Please note that all values here are machine-learned estimates of the indicated method's results, not actual calculations or measurements. Some random noise has been added.

The ML-r2SCAN value of the best-site segregation energy (interface minus semiconductor interior) for Ga on Si(111) with a single Sn atom replacing Si at the interface (remark: an idealized interface) is 0.0 eV.
Modelling a single Au interstitial at the Ge(111) face beneath a layer of Zr2Si (remark: an idealized interface) with ML-r2SCAN, one finds that the segregation energy per dopant atom is about -2.6 eV.
For reference, the ML-r2SCAN segregation energy (dopant energy at the best interface site minus that inside the semiconductor) for the Mn interstitial at the buried interface of Zr5Ge3-covered Si(111) (remark: an idealized interface) is about -2.3 eV.
Next is one S atom in an interstitial position at the interface between Be (hcp) and Ge(110) (remark: an idealized interface), where ML-r2SCAN puts the segregation energy per dopant atom at -1.6 eV.
Our ML-r2SCAN estimate of the segregation energy for interstitial Au where ScGe (CrB type) meets Si(110) (remark: an idealized interface) is about -2.88 eV.
For the interfacial segregation energy for the amorphous Zr0.9Al0.1O1.95/Si(001) interface with an interstitial Fe atom (remark: an idealized interface; a learned potential made the glass), the ML-r2SCAN value is -0.1 eV.
Checked the ML-r2SCAN segregation energy (negative when the best interface site is more stable than a site inside the semiconductor) for Zn at an interstitial site at the amorphous Al0.8Y0.2O1.5/Ge(001) interface (remark: an idealized interface; a learned potential made the glass) and got -2.4 eV.
The segregation energy (final minus initial energy as the dopant leaves the semiconductor interior for the best interface site) that ML-r2SCAN assigns to an extra Sc atom between lattice sites at the interface of Ir on Si(110) (remark: an idealized interface) is -3.9 eV.
As for interstitial Cu located at the SiGe(001)/TaNi2 boundary (remark: an idealized interface), the bulk-to-interface transfer energy (dopant energy at the best interface site minus that in the semiconductor) with ML-r2SCAN comes out at -1.9 eV.
ML-r2SCAN puts the segregation energy per dopant atom for a single Si atom replacing Ge at the boundary between Ge(001) and a film of ScGe (CrB type) (remark: an idealized interface) at -0.2 eV.
The entry for an interface between TaSn2 and SiGe(001) containing As on the Si sublattice (remark: an idealized interface) records the ML-r2SCAN energy of segregation (dopant at the optimal interface site minus dopant in the semiconductor) as -0.6 eV.
The ML-r2SCAN segregation energy (dopant energy at the best interface site minus that inside the semiconductor) for the H_i defect at the interface that Ge(001) forms with ScAs (remark: an idealized interface) is -0.9 eV.
Q: What is the ML-r2SCAN bulk-to-interface transfer energy (dopant energy at the best interface site minus that in the semiconductor) for one W atom in an interstitial position at the plane of contact between ScRh and Si(001) (remark: an idealized interface)? A: -2.02 eV.
In this work, the interface segregation energy (referenced to the dopant inside the semiconductor, negative if the best interface site attracts it) for the Gd3Si5 (AlB2 type with ordered vacancies)/Si(110) heterointerface hosting one O atom in an interstitial position (remark: an idealized interface) at the ML-r2SCAN level is -1.72 eV.
ML-r2SCAN predicts the segregation energy per dopant atom for one Ru atom in an interstitial position at the Si(111) face beneath a layer of Ta5Si3 (remark: an idealized interface) to be -2.07 eV.
The ML-r2SCAN result for the interfacial segregation energy (energy at the preferred interface site, taking the semiconductor interior as zero) of a substitutional Ge atom at the junction of Y5Ge3 and Si(111) (remark: an idealized interface) is about -0.12 eV.
If you need the interfacial segregation energy (energy at the preferred interface site, taking the semiconductor interior as zero) for an interstitial Zr atom at the interface of Pd on Si(110) (remark: an idealized interface), ML-r2SCAN gives about -2.8 eV.
In this work, the segregation energy (dopant energy at the best interface site minus that inside the semiconductor) for an interstitial W atom at an interface site in the W/Si(110) stack (remark: an idealized interface) at the ML-r2SCAN level is -2.1 eV.
